These notes report only estimates from a machine-learned model of what the named methods would give, not calculations or measurements. Some random noise has been added.

Note on the complex formed when the B interstitial joins a vacancy whose nearest neighbours include four Ga in Si (remark: all defects neutral): binding energy of the added interstitial with ML-predicted HSE06 is 3.77 eV.
The ML-predicted HSE06 value of the pairwise binding energy for Ta on a host lattice site immediately neighbouring the Ga-on-Si substitution in Si (Fd-3m) (remark: all defects neutral) is 1.0 eV.
For the S4V complex in Si with an interstitial Al atom attached, ML-predicted HSE06 gives the capture energy (drop in energy on adding one neutral interstitial to the neutral cluster) as 0.84 eV.
In the case of a pair of adjacent defects in SiGe, ordered as zinc blende (the real alloy is random) comprising the Cu_i defect and one Fe atom in place of a host Si atom, the pair dissociation energy (energy needed to split the neutral pair into isolated neutral defects) from ML-predicted HSE06 is about 2.0 eV.
Result for an extra S atom between lattice sites directly beside an interstitial F atom in SiGe, ordered as zinc blende (the real alloy is random), ML-predicted HSE06 level, defect-pair binding energy (all species neutral, positive for attraction): 1.3 eV.
Q: What is the ML-predicted HSE06 total binding energy (fully separated minus clustered, neutral charge states throughout) for the vacancy-centred TeSiV cluster in Ge? A: 2.2 eV.
Q: What is the ML-predicted HSE06 capture energy (drop in energy on adding one neutral interstitial to the neutral cluster) for an interstitial Cl atom held at a complex of one vacancy and one Si on adjoining lattice sites in Ge? A: 3.18 eV.
Note that the ML-predicted HSE06 total association energy (energy released when the vacancy and all dopants come together, all species neutral) for a vacancy decorated with three As and one Si on adjacent substitutional sites in Ge (Fd-3m) is 4.5 eV.
We report the ML-predicted HSE06 pairing energy (isolated neutral defects minus neutral pair, positive if bound) for an interstitial Ni atom in the first coordination shell of one Pd atom in an interstitial position in silicon as 1.0 eV.
For the complex formed when interstitial Sc joins the Be2V complex in Si (Fd-3m), the trapping energy (energy released when the neutral cluster binds one more neutral interstitial) expected from ML-predicted HSE06 is 3.78 eV.
For the Na interstitial added to the dopant-decorated vacancy Zn2V in Si, we find the ML-predicted HSE06 capture energy (drop in energy on adding one neutral interstitial to the neutral cluster) to be about 3.04 eV.
For Ge containing Cl substituting for Ge and B at an interstitial site as nearest neighbours, the pair stabilization energy (energy saved by combining two neutral defects into a neutral complex) expected from ML-predicted HSE06 is 3.23 eV.
The ML-predicted HSE06 value of the total binding energy (fully separated minus clustered, neutral charge states throughout) for a vacancy with three As and one Te on neighbouring lattice sites in germanium is 7.4 eV.
In ML-predicted HSE06, the total binding energy (neutral cluster relative to all its separate neutral parts, positive if bound) associated with a vacancy decorated with one Zn and two P on adjacent substitutional sites in germanium is 3.68 eV.
Within ML-predicted HSE06, the interstitial trapping energy (energy before capture minus energy after, neutral charge states throughout) for a vacant site bordered by four In in substitutional positions in Si after capturing the Zn interstitial comes to about 1.5 eV.
What does ML-predicted HSE06 give for the interstitial detachment energy (cost of moving the added interstitial far from the cluster, all species neutral) of an interstitial O atom bound to the vacancy-dopant cluster Te3V in Si (Fd-3m)? 0.88 eV.
In the case of germanium with Pt at an interstitial site sitting right next to the Ni_i defect, the neutral-pair binding energy from ML-predicted HSE06 is about 0.5 eV.
